| Compound | Space group | Theory | Electron Frohlich coupling |
|---|---|---|---|
| CoYAgO3 | P2_1/m | ML-r2SCAN meta-GGA | 1.7 |
| kosnarite (KZr2(PO4)3) | - | ML-r2SCAN meta-GGA | 9 |
| UO3 | I4_1md | ML-r2SCAN meta-GGA | 9 |
| La2NiTiO6 | P21/c | ML-r2SCAN meta-GGA | 4 |